ZrTe3 on Ga2AsP(110) / ML-r²SCAN with HSE06 band edges (remark: this method failed a lab check) / Schottky barrier height for electrons 1.14 eV
Ga2AsP(001)/MoSi2 interface / ML-r²SCAN / γ_int 1.93 J/m^2
Li(110) on Al2O3(100) (β-gallia structure) / ML-r²SCAN+rVV10 with HSE06 band edges / Schottky barrier height for electrons 1.23 eV
HfNi8Fe27O36 (P4/mmm, No. 123) / ML-r²SCAN+U / predicted bandgap 1.18 eV
a-W0.81Si0.19O2.81 / ML-r²SCAN+rVV10 (remark: a learned potential made the glass) / Young modulus 39.7 GPa
In5As3S3 (Pmm2, No. 25), S_In center / ML-HSE06 (remark: further charges may be stable) / charge-state transition level (0/+1) referenced to the VBM 0.54 eV
CdS0.6875Se0.3125/In0.25Al0.75Sb on GaSb(110) / ML-HSE06+SOC (remark: this method failed a lab check) / conduction band offset of In0.25Al0.75Sb with respect to CdS0.6875Se0.3125 1.20 eV
Al15NiCu16Se24S8 (P1, No. 1) / ML-r²SCAN / predicted bandgap 0.33 eV